Machine-learning estimates, not calculations

When a ZrW₂ (110)/Nb₃Ge (100) junction is calculated with ML-estimated r2SCAN+rVV10, the W_sep is 5.1 J/m2.